Rough figures, taken from calculations and perturbed at random

At the approximate hybrid DFT (HSE06) level, the (C<sub>S</sub>–v<sub>S</sub>) defect complex in 2H-MoS<sub>2</sub> [P6<sub>3</sub>/mmc] shows a binding energy E<sub>b</sub> (positive means attraction) for (C<sub>S</sub>–v<sub>S</sub>)[0] formed from C<sub>S</sub>[0] + v<sub>S</sub>[0] of 1.41 eV. At the approximate hybrid DFT (HSE06) level, the (v<sub>Ga</sub>–F<sub>i</sub>) defect complex in wurtzite GaN [P6<sub>3</sub>mc] (remark: v_Ga–F_i can rearrange into a lower defect; F_i can rearrange into a lower defect) shows a binding energy E<sub>b</sub> (positive means attraction) for (v<sub>Ga</sub>–F<sub>i</sub>)[-2] formed from v<sub>Ga</sub>[-1] + F<sub>i</sub>[-1] of 1.55 eV. According to approximate hybrid DFT (HSE06), Hf on In's site next to Mg on In's site in bixbyite In2O3 [Ia-3] has a binding energy E<sub>b</sub> (positive means attraction) for Fermi level at the conduction band minimum of 0.57 eV. According to approximate hybrid DFT (HSE06), F on O's site next to La on Al's site in α-Al2O3 [R-3c] has a binding energy E<sub>b</sub> (positive means attraction) for (F<sub>O</sub>–La<sub>Al</sub>)[+2] formed from F<sub>O</sub>[+1] + La<sub>Al</sub>[+1] of 0.06 eV.